Learned estimates of DFT results for possibly hypothetical materials (not simulated directly):

formula, symmetry, case, method, remark, (0/-1) acceptor level above the valence band [eV]
CdSiAsP, Cc, In on Si's site, ML-HSE06, further charges may be stable, 0.02
Sn₂CdBeAs₄, I-4, Cr_Cd defect, ML-HSE06, further charges may be stable, 0.68
V₂MgAg₂BaO₈, P-3, C_V defect, ML-r2SCAN with HSE06 band edges, further charges may be stable, 1.25
Al₂TaMg₂N₅, C2/m, Mg_Ta defect, ML-HSE06, further charges may be stable, 0.05
LiBe4Te2As4, P-1, As vacancy, ML-r2SCAN with HSE06 band edges, further charges may be stable, 0.68
AgZrY₃Se₇, P2₁2₁2₁, Y_Se defect, ML-r2SCAN with HSE06 band edges, further charges may be stable, 1.64
CaH2, Pnma, Li on Ca's site, ML-HSE06, further charges may be stable, 1.01
Be₃ZnSe₄, P-43m, Ag_Zn defect, ML-HSE06, further charges may be stable, 0.76
ilmenite-type SnCaO₃, -, Cr_Sn defect, ML-r2SCAN with HSE06 band edges, further charges may be stable, 2.92
TiLi₄O₄, Cmcm, N_O defect, ML-r2SCAN with HSE06 band edges, further charges may be stable, 2.78
ScY₅N₆, C2/m, Ru_Sc defect, ML-HSE06, further charges may be stable, 0.99
chalcopyrite AlLiTe₂, -, Ni_Al defect, ML-DD-RSH-CAM, further charges may be stable, 0.93